Machine-learning estimates, not calculations

- hexagonal Zr5Al3C(0001)/trigonal SrZn2P2(0001) stack: ML-predicted r²SCAN+rVV10 (remark: this method failed a lab check: work of separation) work of separation 2.12 J/m²
- tetragonal Hf2Ge(101)/tetragonal CaO2(001) stack: ML-predicted r²SCAN+rVV10 (remark: this method failed a lab check: work of separation) work of separation 8.22 J/m²